At the ML-DFT (r2SCAN) level, InMg₂NiY₃Ge₂ (Amm2) shows an interband ε2 (5 eV) of 7.6.